# Learned estimates of DFT results for materials that may not exist (not first-principles results)

At the ML-r2SCAN level, Ba3Pd4 [Cmcm] shows a DOS(EF) of 0.279 per eV per atom.